Calculated results with some random noise added

## diamond cubic Si (Fd-3m), Sb_Si-Sn_Si complex
approximate HSE06 results
binding energy in the neutral charge state: -0.29 eV

## hafnon, HfSiO4, one Al atom in place of a host Si atom immediately neighbouring one Si atom in place of a host Hf atom
approximate HSE06 results
remark: Al_Si–Si_Hf(+1) can rearrange into a lower defect; Al_Si–Si_Hf can rearrange into a lower defect; the host may rearrange around Al_Si–Si_Hf(+1)
binding energy for Al_Si(0) + Si_Hf(+1) → Al_Si–Si_Hf(+1): 0.79 eV

## alpha-quartz SiO2 (P3221), carbon atom occupying a silicon site next to a Na_i interstitial
approximate HSE06 results
remark: C_Si–Na_i can rearrange into a lower defect
binding energy (positive if they attract) (C_Si(0) + Na_i(+1) → C_Si–Na_i(+1)): 0.09 eV

## monoclinic HfO2 (P21/c), H interstitial directly beside substitutional Zr on the Hf site
approximate HSE06 results
binding energy with the Fermi level at mid-gap: -0.45 eV

## cubic BAs (F-43m), 1NN complex of Si at a site normally held by B with Si on the As sublattice
approximate HSE06 results
binding energy when E_F lies at mid-gap: 0.65 eV

## 2H-MoS2 (P63/mmc), S vacancy beside O replacing a S atom
approximate HSE06 results
complex binding energy, O_S(0) + v_S(0) → O_S–v_S(0): -0.06 eV

## 4H-SiC, Cl on the C sublattice in the first coordination shell of the C_Si substitutional defect
approximate HSE06 results
remark: C_Si–Cl_C(-1) can rearrange into a lower defect; C_Si–Cl_C can rearrange into a lower defect
binding energy for E_F pinned at the conduction band's bottom: 2.49 eV

## zinc-blende GaAs (F-43m), Se atom occupying an As site paired with a vacant As site
approximate HSE06 results
remark: the host may rearrange around Se_As–v_As(0); Se_As–v_As can rearrange into a lower defect; v_As can rearrange into a lower defect
binding energy of the pair in charge state 0: 0.67 eV

## HfZrO4 (Pc), Sc_Hf-Si_Hf complex, an ordered alloy
approximate HSE06 results
complex binding energy for total charge -1: -0.05 eV

## BN (F-43m), 1NN complex of a single Mg atom replacing B with a single H interstitial
approximate HSE06 results
binding energy for Mg_B(-1) + H_i(+1) → Mg_B–H_i(0): 1.74 eV

## cubic Y2O3 (Ia-3), single Ge atom replacing Y in the first coordination shell of the Al-on-Y substitution
approximate HSE06 results
complex binding energy for total charge -1: 0.34 eV

## monoclinic ZrO2 (P21/c), substitutional Nb on the Zr site with a vacancy left by a missing O atom as its nearest neighbour
approximate HSE06 results
pair binding energy (Nb_Zr(-1) + v_O(0) → Nb_Zr–v_O(-1)): 0.93 eV

## α-Al2O3, one Ca atom in place of a host Al atom paired with one F atom in place of a host O atom at nearest-neighbour distance
approximate HSE06 results
association energy for Ca_Al(0) + F_O(+1) → Ca_Al–F_O(+1): 0.37 eV

## sinoite (Si2N2O), nearest-neighbour pair of N substituting for O and the O monovacancy
approximate HSE06 results
pair binding energy (N_O(0) + v_O(0) → N_O–v_O(0)): 0.15 eV

## bixbyite In2O3, N at a site normally held by O and W occupying one In site side by side
approximate HSE06 results
remark: the host may rearrange around N_O–W_In(+5); N_O–W_In(+5) may not be converged
binding energy of the complex formed via N_O(+2) + W_In(+3) → N_O–W_In(+5): -1.73 eV

## rhombohedral LaAlO3, interstitial H next to interstitial H
approximate HSE06 results
binding energy evaluated at the valence band's top: 0.14 eV

## tetragonal SnO, In on Sn's site next to a vacancy of Sn
approximate HSE06 results
neutral binding energy: 0.54 eV

## MgO (Fm-3m), Al_Mg substitution paired with an oxygen vacancy
approximate HSE06 results
binding energy for Al_Mg(+1) + v_O(+1) → Al_Mg–v_O(+2): -0.59 eV

## beta-Ga2O3, Li_Ga substitutional defect as a nearest neighbour of Si substituting for Ga
approximate HSE06 results
binding energy (positive if they attract) (Li_Ga(-2) + Si_Ga(+1) → Li_Ga–Si_Ga(-1)): 0.88 eV

## wurtzite GaN, C on the Ga site next to a F_N substitution
approximate HSE06 results
reaction energy gain for C_Ga(+1) + F_N(+1) → C_Ga–F_N(+2): 1.37 eV

## InGaZnO4 (P2/m), nearest-neighbor pair of an O vacancy and a vacancy on the O site, an ordered alloy
approximate HSE06 results
binding energy for v_O(0) + v_O(0) → v_O–v_O(0): 0.14 eV

## hexagonal La2O3, vacancy left by a missing O atom as a nearest neighbour of substitutional Si on the La site
approximate HSE06 results
binding energy for Si_La(+1) + v_O(+2) → Si_La–v_O(+3): -0.05 eV

## wurtzite AlN, C on N's site next to Ga on Al's site
approximate HSE06 results
binding energy (positive if they attract) (between neutral defects): 0.36 eV

## Cu2O (Pn-3m), nearest-neighbour pair of an extra H atom between lattice sites and an extra H atom between lattice sites
approximate HSE06 results
remark: the host may rearrange around H_i–H_i(-2); the host may rearrange around H_i(-1)
binding energy (positive if they attract) (Fermi level at the conduction band's bottom): 1.15 eV